# Surrogate-model predictions for real and hypothetical materials (not calculations)

With ML-r2SCAN+rVV10, we obtain for amorphous Bi-Zr-La-O (cation ratio Bi:Zr:La = 47:39:14) (remark: a learned potential made the glass) a mean bond length of 2.249 Å.